Wherever a method is named below, the value is a machine-learned estimate of what it would give, not a calculation or measurement. Some random noise has been added.

Density functional theory with ML-predicted HSE06 puts the interstitial trapping energy for diamond cubic Si (Fd-3m) containing an interstitial oxygen atom attached to a vacancy whose nearest neighbours include four Al (remark: all defects neutral) at about 3.4 eV.
Here the interstitial binding energy (relative to the existing neutral cluster and a distant neutral interstitial, positive if bound) for the complex formed when one hydrogen atom in an interstitial position joins a vacant site bordered by three P in substitutional positions in α-Ge is given by ML-predicted HSE06 as 2.2 eV.
The ML-predicted HSE06 functional places the binding energy (positive if they attract) (between neutral defects) for the Au(Si)–Re(Si) complex in zinc-blende Si0.5Ge0.5 (F-43m, long-range-ordered alloy) at 0.5 eV.
According to ML-predicted HSE06, the complex binding energy (neutral defects, positive = bound) for the In_{Si}–Se_{Ge} complex in zinc-blende SiGe (F-43m, an ordered alloy) equals 2.1 eV.
As for vanadium on Ge's site next to interstitial Zr in diamond-cubic Ge (Fd-3m), the association energy (neutral pair from neutral constituents, energy cost of separating the pair) with ML-predicted HSE06 comes out at 1.8 eV.
Q: What is the ML-predicted HSE06 capture energy (drop in energy on adding one neutral interstitial to the neutral cluster) for the defect in diamond cubic Si (Fd-3m) made by adding the cobalt interstitial to a single In2V defect? A: 1.82 eV.
Question: For a Cl–Ru defect pair (Clᵢ–Ru_Ge) in diamond-cubic germanium (Fd-3m, No. 227), what is the E_bind for neutral pair from neutral constituents (energy released on pairing) in ML-predicted HSE06? Answer: about 0.4 eV.
For a monovacancy with three Mg substituted in its first shell in diamond-cubic Ge (Fd-3m) with the Cr_i defect attached (remark: all defects neutral), ML-predicted HSE06 gives the interstitial trapping energy as 2.5 eV.
For H incorporated on the Si sublattice next to a Zr interstitial defect (H(Si)–Zr(i)) in zinc-blende SiGe (an ordered alloy), the association energy (neutral pair from neutral constituents, positive = bound) at the ML-predicted HSE06 level of theory is about 3.1 eV.
Result for a H_i-Au_Ge pair in Ge, ML-predicted HSE06 level, pairing energy (neutral defects, isolated defects minus complex): 1.3 eV.
Based on ML-predicted HSE06, the total binding energy (energy released on assembling the neutral cluster from isolated neutral defects) for a vacancy decorated with one Sb and two As on adjacent substitutional sites in diamond cubic elemental silicon is estimated at 5.2 eV.
For a C–Cl defect pair (Cᵢ–Cl(Si)) in Si, the complex binding energy (neutral defects, energy released on pairing) at the ML-predicted HSE06 level of theory is about 2.15 eV.
ML-predicted HSE06 predicts the association energy (positive = bound) for neutral pair from neutral constituents for Zr on Ge's site next to interstitial O in diamond-cubic Ge (Fd-3m) to be about 1.4 eV.
